ML-r2SCAN predicts that Ag₂CS₃ [P2₁/c] has a real part of the refractive index of 2.50.
ML-r2SCAN, of the electrons alone, at long wavelengths gives NaF [P6₃mc] a real part of the refractive index of 1.360.
ML-r2SCAN+U and HSE06 gives Sn₂MnCaO₆ [P4₂mc] a real part of the refractive index of 1.96.
ML-r2SCAN and r2SCAN+rVV10 gives Li2GaAlTe4 [I-42m] a real part of the refractive index of 2.53.
ML-r2SCAN predicts that Ba₂BN₂F [Pnma] has a real part of the refractive index of 1.91.
ML-HSE06 predicts that Be₃Na₂C₄N₈ [Cmme] has a real part of the refractive index of 1.72.
ML-PBE0, of the electrons alone, at long wavelengths predicts that Ba₄Ca₂Si₆O₁₂C₃N₈ [P1̄] has a real part of the refractive index of 1.74.
ML-HSE06 gives ZnFeTa4O12 [Cmmm] a real part of the refractive index of 2.19.
ML-HSE06 gives MgSr₂Si₂Se₇ [P4̄2₁m] a real part of the refractive index of 2.24.
ML-r2SCAN+U and HSE06 gives DyCrGeO5 [Pbam] a real part of the refractive index of 2.01.
ML-HSE06 gives C₁₆H₂₀INO₂ [P1̄] a real part of the refractive index of 1.67.
ML-HSE06 predicts that K2Co2O3 [C2/m] has a real part of the refractive index of 1.80.
ML-HSE06 predicts that Cr₂YDyTe₂O₁₂ [P3̄1c] has a real part of the refractive index of 1.95.
ML-r2SCAN and r2SCAN+rVV10 predicts that CuAlCl4 [I41/amd] has a real part of the refractive index of 1.73.
ML-HSE06 predicts that MnCaRaSe₃ [Cmcm] has a real part of the refractive index of 2.28.
ML-HSE06 gives Nb₂Se₄S₁₃ [P1̄] a real part of the refractive index of 2.42.
ML-r2SCAN gives WLi₃O₃N [Pmn2₁] a real part of the refractive index of 1.82.
ML-HSE06 gives Na₃BP₂O₈ [P1̄] a real part of the refractive index of 1.524.
ML-HSE06, on the structure from r2SCAN+U, of the electrons alone, at long wavelengths predicts that Fe₂BiAlO₆ [R3] has a real part of the refractive index of 2.37.
ML-HSE06 predicts that GdHg8P15 [P1] has a real part of the refractive index of 3.51.
ML-HSE06 gives alpha-ZrNBr a real part of the refractive index of 2.24.
ML-HSEsol, of the electrons alone, at long wavelengths gives Y₃LaC₃ [R3c] a real part of the refractive index of 3.54.
ML-r2SCAN gives Sr₄B₂ON₄ [Cmce] a real part of the refractive index of 1.95.
ML-r2SCAN gives Ta₂Ca₂S₇ [C2/m] a real part of the refractive index of 2.27.
ML-r2SCAN and r2SCAN+rVV10 predicts that MgBAlSe4 [I-4] has a real part of the refractive index of 2.33.
ML-r2SCAN, of the electrons alone, at long wavelengths gives GaAuTi [R3m] a real part of the refractive index of 4.93.
ML-HSE06 predicts that K₂O [Fm3̄m] has a real part of the refractive index of 1.657.
ML-HSE06 gives MoCs₃O₃N [Cmc2₁] a real part of the refractive index of 1.74.
ML-HSE06 gives Sr2Ag2SnS5 [C2/m] a real part of the refractive index of 2.52.
ML-r2SCAN gives Nb₂GdCsO₇ [P4/mmm] a real part of the refractive index of 2.07.
ML-r2SCAN, of the electrons alone, at long wavelengths gives Sn₃UZr₉O₃F₂₄ [I4̄2m] a real part of the refractive index of 2.15.
ML-r2SCANh, of the electrons alone, at long wavelengths gives SrHfN2 [Pnnm] a real part of the refractive index of 2.44.